Estimates, from a fitted model

For each compound: ML-estimated highest phonon frequency [meV]; ML-estimated rigidity [GPa]; ML-estimated enthalpy of formation [eV/atom]; ML-estimated volume per atom [Å³]
Pr2Ho2Cl2O5 is 76.4, 47.0, -3.65, 16.83
FNbO5Sn3 is 101, 23.4, -2.04, 16.46
I3Ir is 23.5, 13.0, -0.22, 32.2
Co(H2VCu4)2·2H2O (P21/c) is 173, 39.9, -0.24, 9.10
ZnCrO4 is 118, 38.0, -1.72, 12.48
Rb2Ti3Bi2O10 (I4/mmm) is 102, 45.7, -2.51, 13.88
ZnSiSb2 is 43.8, 33.2, -0.06, 27.0
Ta4Pd3Se16 is 34.6, 20.1, -0.64, 21.8